A fitted model's guesses for known or invented materials.

With ML-r²SCAN with HSE06's shift, we obtain for amorphous Ti62Co38 oxide (remark: a learned potential made the glass; this method failed a lab check) an estimated E_Tauc of 3.87 eV. With ML-r²SCAN with HSE06's shift, we obtain for amorphous B0.53Al0.47O1.5 (remark: a learned potential made the glass; this method failed a lab check) an estimated E_Tauc of 6.80 eV. Calculations on amorphous La2O3-B2O3-HfO2-TiO2 (25.8 mol% La2O3, 25.8 mol% B2O3 and 13.6 mol% TiO2, balance HfO2) with ML-r²SCAN with HSE06's shift (remark: a learned potential made the glass; this method failed a lab check) yield an estimated E_Tauc of 4.65 eV. Calculations on amorphous Si0.72Hf0.22Zr0.06O2 with ML-r²SCAN with HSE06's shift (remark: a learned potential made the glass; this method failed a lab check) yield an estimated E_Tauc of 6.08 eV. Calculations on amorphous P43As31Se26 with ML-r²SCAN with HSE06's shift (remark: a learned potential made the glass; this method failed a lab check) yield an estimated E_Tauc of 1.32 eV. Calculations on amorphous Al55Si33Ca12 oxynitride with 64% N with ML-r²SCAN with HSE06's shift (remark: a learned potential made the glass; this method failed a lab check) yield an estimated E_Tauc of 4.51 eV. With ML-r²SCAN with HSE06's shift, we obtain for amorphous Te55Zr33S12 (remark: a learned potential made the glass; this method failed a lab check) an estimated E_Tauc of 1.29 eV. With ML-r²SCAN with HSE06's shift, we obtain for amorphous Ge57Se25Te18 (remark: a learned potential made the glass; this method failed a lab check) an estimated E_Tauc of 0.46 eV. Calculations on amorphous Zn36W26In23Sn15 oxide with ML-r²SCAN with HSE06's shift (remark: a learned potential made the glass; this method failed a lab check) yield an estimated E_Tauc of 3.59 eV. With ML-r²SCAN with HSE06's shift, we obtain for amorphous Se82S13In5 (remark: a learned potential made the glass; this method failed a lab check) an estimated E_Tauc of 1.43 eV. With ML-r²SCAN with HSE06's shift, we obtain for amorphous Al2O3-MgO-ZrO2 (34.3 mol% MgO and 16.4 mol% ZrO2, balance Al2O3) (remark: a learned potential made the glass; this method failed a lab check) an estimated E_Tauc of 5.60 eV. With ML-r²SCAN with HSE06's shift, we obtain for amorphous Si0.78Ca0.22OxNy (N/(N+O) = 0.23) (remark: a learned potential made the glass; this method failed a lab check) an estimated E_Tauc of 5.66 eV.